# Neural-network predictions for known or invented materials

[ML-r²SCAN+rVV10] Ag2GeSbTe4 (P2/m, #10): predicted electronic band gap = 0.00 eV
[ML-HSE06] AgSc15Ca8O32 (C2/m, #12): predicted electronic band gap = 2.07 eV
[ML-r²SCAN+rVV10] amorphous Hf80Sr20 oxide (remark: a learned potential made the glass): density = 8.37 g/cm^3
[ML-r²SCAN+rVV10] Os(0001) on Bi2O3(010) (remark: this method failed a lab check): reversible work per unit area to separate the interface into two free surfaces = 1.18 J m⁻²
[ML-r²SCAN+rVV10] amorphous Ta-In-O (cation ratio Ta:In = 66:34) (remark: a learned potential made the glass): Young modulus = 97 GPa
[an ML model of a dielectric-dependent hybrid + SOC] SrTiO3–PbZr0.75Sn0.25O3 heterointerface, pseudomorphic on SrTiO3(001) (remark: this method failed a lab check): CBM of PbZr0.75Sn0.25O3 relative to SrTiO3 = 0.22 eV
[ML-r²SCAN with HSE06 band edges] Ga2AsP(001)–HfRh interface (remark: this method failed a lab check): E_c − E_F at the interface = 0.91 eV
[ML-r2SCAN] (10-10)-oriented Ga3Y10As3 surface (P-62m, #189): work function Φ = 3.74 eV
[ML-r2SCAN] magnesium metal (P4_132, #213), Sc at infinite dilution: solution enthalpy referenced to the pure solute element = 0.20 eV
[ML-r2SCAN] AlAg3 (I4/mmm, #139): predicted electronic band gap = 0.00 eV
[ML-r²SCAN+rVV10 with HSE06 band edges] 4H SiC(0001)A/monoclinic MnPS3(001) stack, fit 2: VBM of SiC relative to MnPS3 = -0.22 eV
[ML-r²SCAN+rVV10] CuPd(110) on MgO(001) (remark: this method failed a lab check): reversible work per unit area to separate the interface into two free surfaces = 1.00 J m⁻²
[ML-HSE06] Sb2Ge2O7 (Fd-3m, #227), Co incorporated on the O sublattice (remark: further charges may be stable): (0/-1) thermodynamic transition level above the valence band edge = 1.56 eV
[ML-r²SCAN+rVV10] bilayer P2Se2S (remark: this method failed a lab check): energy per unit area required to separate the layers = 0.279 J m⁻²
[ML-r2SCAN] InP(110)–Zr5Si3 interface: γ_int = -0.07 J m⁻²
[ML-r²SCAN+U] VNaH3BP2O10 (C2/c, #15): average electron effective mass = 15.3 m_e